At the ML-DFT (r2SCAN) level, the (11-1) surface of Nb19Ge5 [P2/m] shows a γ_surf of 2.23 J m⁻². According to ML-DFT (r2SCAN), the (120) face of Sc2RuSn [P42/n] has a γ_surf of 1.22 J m⁻². At the ML-r²SCAN+rVV10 level, the (20-21) face of Ag3SbO3 [P-3] shows a γ_surf of 0.62 J m⁻². At the ML-DFT (r2SCAN) level, the (011) surface of CaCu3Si2 [Imma] shows a γ_surf of 1.18 J m⁻². At the ML-r²SCAN+rVV10 level, the (101) face of MgFeCo2C [C2/m] shows a γ_surf of 2.17 J m⁻². According to ML-DFT (r2SCAN), the (01-18) face of CaSm2Y4N7 [R-3m] has a γ_surf of 1.03 J m⁻². At the ML-DFT (r2SCAN) level, the (10-11) face of LaPtPb [P-62m] shows a γ_surf of 0.95 J m⁻². According to ML-r²SCAN+rVV10, the (010) face of Na4Sr3Bi(CO3)4SF3 [Pmm2] has a γ_surf of 0.49 J m⁻². At the ML-DFT (r2SCAN) level, the (001) face of GaSnTaS5 [P4/nmm] shows a γ_surf of 0.05 J m⁻². At the ML-r²SCAN+rVV10 level, the (021) face of Nb3Co7 [Cmce] shows a γ_surf of 2.99 J m⁻². According to ML-DFT (r2SCAN), the (100) face of Ta2Si [C2/m] has a γ_surf of 2.56 J m⁻². At the ML-DFT (r2SCAN) level, the (110) face of Sr2Tb4PdPtO10 [P4/mbm] shows a γ_surf of 1.44 J m⁻². At the ML-DFT (r2SCAN) level, the (001) face of NbAl12V15Mo [P-1] shows a γ_surf of 2.06 J m⁻². At the ML-DFT (r2SCAN) level, the (100) surface of Sr5Zn2Bi [I4/mcm] shows a γ_surf of 0.51 J m⁻². At the ML-DFT (r2SCAN) level, the (110) face of MnBi [P4/mmm] shows a γ_surf of 0.35 J m⁻². According to ML-DFT (r2SCAN), the (101) face of Ca2Pt2Al [Fdd2] has a γ_surf of 1.06 J m⁻². According to ML-DFT (r2SCAN), the (131) face of Y2Zn2TaN5 [C2/m] has a γ_surf of 1.08 J m⁻². At the ML-r²SCAN+rVV10 level, the (11-20) surface of LiTlZrBr6 [P-31c] shows a γ_surf of 0.19 J m⁻². At the ML-DFT (r2SCAN) level, the (111) face of Cr2B3 [Cmcm] shows a γ_surf of 2.25 J m⁻². At the ML-DFT (r2SCAN) level, the (11-20) face of Zn2Cu [P63/mmc] shows a γ_surf of 1.05 J m⁻². According to ML-DFT (r2SCAN), the (101) face of CdFeO3 [Pnma] has a γ_surf of 1.00 J m⁻². According to ML-DFT (r2SCAN), the (100) face of V8MoRh2 [C2/m] has a γ_surf of 3.04 J m⁻². According to ML-DFT (r2SCAN), the (101) surface of SrNi2Al9 [I41/amd] has a γ_surf of 1.02 J m⁻². At the ML-DFT (r2SCAN) level, the (101) face of NaFeAu2 [Pnma] shows a γ_surf of 0.67 J m⁻².